ML estimates for real and hypothetical materials (not first-principles results).

With ML-r2SCAN, we obtain for paired Ni-on-Si and Si-on-Ni antisites in Ni₂Si₂Sr (Cmcm) (charge: 0) an E_f (close antisite pair) of 2.38 eV.
With ML-r2SCAN, we obtain for paired Ca-on-Si and Si-on-Ca antisites in CaSi₂Th (C2/c) (charge: 0) an E_f (close antisite pair) of 3.16 eV.
With ML-r2SCAN, we obtain for Hf and Ti on each other's sites in Sr8HfTi7O24 (I4mm) (charge: 0) an E_f (close antisite pair) of -0.08 eV.
With ML-r2SCAN, we obtain for paired Co-on-Cu and Cu-on-Co antisites in Co₃Cu (P6₃/mmc) (charge: 0) an E_f (close antisite pair) of 0.03 eV.
With ML-r2SCAN, we obtain for Pt and Nd on each other's sites in NdPt2 (P6/mmm) (charge: 0) an E_f (close antisite pair) of 5.27 eV.
With ML-r2SCAN+U, we obtain for paired V-on-Ca and Ca-on-V antisites in CaO₈V₃ (Iba2) (charge: 0) an E_f (close antisite pair) of 1.76 eV.
Calculations on Sb and Mg on each other's sites in MgNiSb (F-43m) (charge: 0) with ML-r2SCAN yield an E_f (close antisite pair) of 2.24 eV.
With ML-r2SCAN, we obtain for paired Zn-on-Pt and Pt-on-Zn antisites in LaPtZn₂ (Cmcm) (charge: 0) an E_f (close antisite pair) of 0.91 eV.
With ML-r2SCAN, we obtain for paired Hf-on-Sr and Sr-on-Hf antisites in Ba₂Hf₃O₁₀S₂Sr₄ (P1̄) (charge: 0) an E_f (close antisite pair) of 2.81 eV.
With ML-r2SCAN, we obtain for paired Ge-on-Ni and Ni-on-Ge antisites in GeNi₂ (P6₃/mmc) (charge: 0) an E_f (close antisite pair) of 2.11 eV.
Calculations on paired Mn-on-Ba and Ba-on-Mn antisites in AsBaBiMn₂ (I4mm) (charge: 0) with ML-r2SCAN+rVV10 yield an E_f (close antisite pair) of 3.85 eV.
With ML-r2SCAN+U, we obtain for paired Ca-on-Sr and Sr-on-Ca antisites in CaO₇P₂Sr (P2₁/c) (charge: 0) an E_f (close antisite pair) of 0.35 eV.
With ML-r2SCAN, we obtain for paired La-on-In and In-on-La antisites in In₃La (Fm3̄m) (charge: 0) an E_f (close antisite pair) of 1.79 eV.
Calculations on paired Si-on-Ru and Ru-on-Si antisites in O₅RuSi (P1) (charge: 0) with ML-r2SCAN yield an E_f (close antisite pair) of 1.51 eV.
With ML-r2SCAN+rVV10, we obtain for paired In-on-P and P-on-In antisites in InP (F4̄3m) (charge: 0) an E_f (close antisite pair) of 3.71 eV.
Calculations on paired Bi-on-Te and Te-on-Bi antisites in Bi₈Te₉ (R3̄m) (charge: 0) with ML-r2SCAN+rVV10 yield an E_f (close antisite pair) of 0.07 eV.
Calculations on paired Sb-on-Hf and Hf-on-Sb antisites in HfSb₂ (Fddd) (charge: 0) with ML-r2SCAN yield an E_f (close antisite pair) of 3.55 eV.
With ML-r2SCAN, we obtain for paired Pd-on-Au and Au-on-Pd antisites in AuPd (Pnma) (charge: 0) an E_f (close antisite pair) of 0.44 eV.
Calculations on paired As-on-B and B-on-As antisites in As₂B₉Ge₆Sc (P1) (charge: 0) with ML-r2SCAN yield an E_f (close antisite pair) of 2.51 eV.
Calculations on paired Ge-on-Gd and Gd-on-Ge antisites in Gd₃GeO₇ (P1̄) (charge: 0) with ML-r2SCAN yield an E_f (close antisite pair) of 2.51 eV.
With ML-r2SCAN, we obtain for Ni and Y on each other's sites in Y2NiP (P21/m) (charge: 0) an E_f (close antisite pair) of 5.04 eV.
With ML-r2SCAN, we obtain for paired Co-on-In and In-on-Co antisites in CoIn₂S₄ (Imma) (charge: 0) an E_f (close antisite pair) of 0.30 eV.
Calculations on Bi and Fe on each other's sites in Bi2Fe2O5 (Cmce) (charge: 0) with ML-r2SCAN+U yield an E_f (close antisite pair) of 1.35 eV.
With ML-r2SCAN, we obtain for In and Rh on each other's sites in La2RhIn8 (P4/mmm) (charge: 0) an E_f (close antisite pair) of 2.18 eV.
With ML-r2SCAN, we obtain for paired U-on-Mg and Mg-on-U antisites in Mg₂U (Fd3̄m) (charge: 0) an E_f (close antisite pair) of 0.92 eV.
With ML-r2SCAN, we obtain for paired Ga-on-Nb and Nb-on-Ga antisites in Ga₃Nb₅ (I4/mcm) (charge: 0) an E_f (close antisite pair) of 2.24 eV.
Calculations on In and Ca on each other's sites in Ca3InN (Pm-3m) (charge: 0) with ML-r2SCAN+rVV10 yield an E_f (close antisite pair) of 3.03 eV.
Calculations on Cs and Sn on each other's sites in Cs2SnTe3 (Imm2) (charge: 0) with ML-r2SCAN+rVV10 yield an E_f (close antisite pair) of 2.25 eV.
With ML-r2SCAN, we obtain for paired Ga-on-V and V-on-Ga antisites in CGaV₂ (P4/mbm) (charge: 0) an E_f (close antisite pair) of 3.44 eV.
Calculations on paired Mo-on-S and S-on-Mo antisites in Mo₆S₈Sb (R3̄) (charge: 0) with ML-r2SCAN+rVV10 yield an E_f (close antisite pair) of 4.91 eV.
With ML-r2SCAN, we obtain for paired Hg-on-Ho and Ho-on-Hg antisites in Hg₂HoNi₁₆Ti₂ (P1) (charge: 0) an E_f (close antisite pair) of 0.70 eV.
Calculations on paired Zr-on-Sn and Sn-on-Zr antisites in Se₃SnZr (Pnma) (charge: 0) with ML-r2SCAN+rVV10 yield an E_f (close antisite pair) of 2.23 eV.